Y$_{4}$Pb$_{5}$In (No. 123)
functional: ML-r2SCAN
rms Fermi velocity: 6.8 ×10⁵ m/s

CoCu$_{10}$Pt$_{3}$ (No. 65)
functional: ML-r2SCAN
rms Fermi velocity: 5.4 ×10⁵ m/s